Estimated by a model fitted to DFT

compound; space group; system; method; result
tetragonal SrTiO3; -; Ga_Ti-As_O pair; ML-predicted HSE06; binding energy (positive if they attract) (As_O(+5) + Ga_Ti(-1) → As_O–Ga_Ti(+4)) 1.03 eV
rutile TiO2; P42/mnm; Ag on Ti's site next to Mg on Ti's site; ML-HSE06; binding energy (positive if they attract) (Ag_Ti(-3) + Mg_Ti(-2) → Ag_Ti–Mg_Ti(-5)) -0.38 eV
orthorhombic NiSi; Pnma; vacancy-mediated In diffusion on the Ni sublattice; surrogate r2SCAN; migration barrier 2.62 eV
zinc-blende Si0.5Ge0.5; -; Fe_Si-As_Ge pair, compositionally ordered alloy; ML-HSE06; binding energy (positive if they attract) (As_Ge(+1) + Fe_Si(0) → As_Ge–Fe_Si(+1)) 0.33 eV